Estimates, from a fitted model

# ML-estimated Debye temperature [K]
NiCoP$_{0.9}$Ge$_{0.1}$ 444
NdNi4N2 399
Ir$_{0.728}$Cs$_{0.182}$Se$_{2}$ 209
CuSi 431
RhSi$_{4}$ 503
Cd(MnPb)$_{6}$ 194
Ba$_{8}$Al$_{14.6}$Ge$_{31.4}$ 262
NaBiF4 283
Sm$_{2}$Nb$_{3}$Te$_{5}$ 214
La6FeBi2 159
Ga$_{2}$Pb (Fm$\bar{3}$m, #225) 146
LaAl$_{4}$Ir$_{2}$ 340
GdHfZrNbV 200
LaNiB2 436
SrPd$_{2}$Pb$_{2}$ 153
BaCa$_{3}$Ge$_{2}$ 260
Pd$_{2}$Si$_{2}$Au$_{4}$Cu 215
CsRbCuTe$_{3}$ (Pnma, #62) 137
Sb$_{2}$S$_{5}$ 207
La$_{2}$Na$_{2}$O$_{2}$SeS 297
N$_{3}$NbTiV 736
OsPtSb$_{6}$ (Im$\bar{3}$, #204) 233
YbBi3Rh 149
SiAu$_{2}$ 189
Sc0.76N0.24 466
Tm$_{2}$As 261
BaNaS$_{2}$ 244
SbP 253
LuGe2Pd5 238
Fe$_{4}$Sb$_{2}$O$_{9}$ 467
Ni$_{6}$Mo$_{6}$N 476
Cr$_{1.94}$Fe$_{0.06}$GeC 481